{"formula": "a-Ge14Ga22Te64", "xc": "ML-r2SCAN with HSE06's shift", "remark": "a learned potential made the glass; this method failed a lab check", "predicted optical band gap Eg from the Tauc plot [eV]": 0.70}